Neural-network predictions for materials that may not exist:

## B<sub>2</sub>P<sub>2</sub>Sr (Pccn)
ML-r²SCAN+rVV10 results
formation enthalpy: -0.64 eV/atom

## 2L-Ta<sub>3</sub>SI<sub>7</sub>
ML-r²SCAN+rVV10 results
remark: this method failed a lab check
work of adhesion: 0.262 J m-2

## AsNa<sub>6</sub>O<sub>8</sub>P (Pmn2<sub>1</sub>), for T = 300 K
ML-r2SCAN results
isotopically pure lattice thermal conductivity: 1.50 W/mK

## ScH<sub>10</sub>C<sub>8</sub>O<sub>12</sub> (P-1)
ML-HSE06 results
ion-clamped dielectric constant: 2.69

## Ga<sub>3</sub>Li<sub>6</sub>Se<sub>16</sub>Sn<sub>3</sub>V (P-1)
ML-r²SCAN and r²SCAN+rVV10 results
static relative permittivity: 10.6

## palladium ditelluride (Cmce), (150) surface
an ML model of the study of adsorption in HSE06+D4 (starting from r²SCAN's structures) results
HSE06-D4 adsorption energy of OH: 0.89 eV

## AgZn (P4/mmm), (100) surface
ML-r²SCAN+rVV10 results
WF: 4.28 eV

## RaSr3O4 (P-1)
ML-r2SCAN results
remark: without LO-TO splitting
highest optical phonon frequency at Γ: 427 cm⁻¹

## monolayer phosphorene on ZrSiS
ML-r²SCAN+rVV10 with HSE06 band edges results
remark: this method failed a lab check
n-SBH: 0.85 eV

## niobium pentoxide (111)/Y<sub>3</sub>Ge<sub>4</sub> (001)
ML-r²SCAN+rVV10 results
remark: this method failed a lab check
interfacial work of separation: 1.82 J m-2

## glassy HfSiZrON (18.8 at.% Hf, 15.5 at.% Si, 3.4 at.% Zr, 36.1 at.% O and 26.2 at.% N)
ML-r²SCAN with HSE06's shift results
remark: a learned potential made the glass; this method failed a lab check
predicted optical band gap (Tauc): 3.75 eV

## MgRh2PtB (P1)
ML-r2SCAN results
plasma energy: 3.51 eV

## As<sub>4</sub>Mn<sub>5</sub>Te (Immm), neutral As vacancy, As-rich chemical potentials
ML-r2SCAN results
formation energy E<sub>f</sub>: 1.66 eV

## FInO<sub>3</sub>Se (P-1)
ML-r2SCAN results
CBM effective mass: 0.79 m₀

## In<sub>0.25</sub>Al<sub>0.75</sub>As/In<sub>0.25</sub>Al<sub>0.75</sub>P heterojunction, (001) orientation, at the in-plane lattice constant of Al<sub>0.5</sub>Ga<sub>0.5</sub>As<sub>0.75</sub>Sb<sub>0.25</sub>
ML-HSE06 + SOC results
remark: this method failed a lab check
conduction band offset (In<sub>0.25</sub>Al<sub>0.75</sub>P relative to In<sub>0.25</sub>Al<sub>0.75</sub>As): -0.39 eV

## potassium oxide (111)/rhombohedral zinc chloride (0001) heterojunction
ML-r²SCAN+rVV10 with HSE06 band edges results
valence band offset (K<sub>2</sub>O relative to ZnCl<sub>2</sub>): 4.50 eV